Estimates for ideal, clean interfaces

tetragonal Hf5Te4(110) on top of fcc Rh(111) by ML-r²SCAN+rVV10 => work of separation 2.7 J m⁻²
Fm-3m Co(111) on I4/mmm Ba2ZrS4(101) by ML-r²SCAN+rVV10 (remark: this method failed a lab check: work of separation) => work of separation 1.1 J m⁻²
cubic DyH2(110) on top of α-CdP2(100) by ML-r²SCAN+rVV10 (remark: this method failed a lab check: work of separation) => work of separation 1.2 J m⁻²
Pb(001) on a Bi2O3(−101) (bismite structure) substrate by ML-r²SCAN+rVV10 (remark: this method failed a lab check: a work of adhesion's change between two substrates) => work of separation 0.6 J m⁻²
bcc Li(110) on top of fluorite ThO2(111) by ML-r²SCAN+rVV10 (remark: this method failed a lab check: work of separation) => work of separation 0.7 J m⁻²
tetragonal Nb3Si2(110) on top of hexagonal YCu5(10-10) by ML-r²SCAN+rVV10 => work of separation 3.5 J m⁻²
P4/mmm SrNb4O6(001) on P-6m2 WC(10-10) by ML-r²SCAN+rVV10 => work of separation 2.9 J m⁻²
tetragonal Fe2B(101) on top of tetragonal Cu2HgGeS4(110) by ML-r²SCAN+rVV10 (remark: this method failed a lab check: work of separation) => work of separation 1.7 J m⁻²
CrB-type TaB(010) on top of cubic La(111) by ML-r²SCAN+rVV10 => work of separation 3.5 J m⁻²
Ta(110) on RuB2(210) (ruthenium diboride structure) by ML-r²SCAN+rVV10 (remark: this method has passed no lab check, and failed one on pairs that react) => work of separation 5 J m⁻²
tetragonal WSi2(001) on top of monoclinic Nb2Se(001) by ML-r²SCAN+rVV10 => work of separation 1.9 J m⁻²
fcc Au(111) on top of cubic LaPd3(100) by ML-r²SCAN+rVV10 => work of separation 2.7 J m⁻²
hexagonal Hf(10-10) on top of cubic Ca(100) by ML-r²SCAN+rVV10 => work of separation 1.7 J m⁻²
cubic ScPdSb(100) on top of cubic NbRuSb(110) by ML-r²SCAN+rVV10 => work of separation 2.1 J m⁻²
P42/mnm TaO2(100) on Pm-3m Ni3Si(111) by ML-r²SCAN+rVV10 => work of separation 1.7 J m⁻²
CuZn(110) on an OsO2(110) (rutile structure) substrate by ML-r²SCAN+rVV10 (remark: this method has passed no lab check, and failed one on pairs that react) => work of separation 1.9 J m⁻²